{"compound": "orthorhombic Ca-Ni-In compound Ca₃NiIn", "space_group": "Pnma", "method": "ML-r2SCAN meta-GGA", "luminous transmittance T_lum for a 10 nm thin film [%]": 37}
{"compound": "Ba2ZnC6O6N6", "space_group": "R-3", "method": "ML-r2SCAN meta-GGA", "electron polaron binding energy Ep [meV]": 214}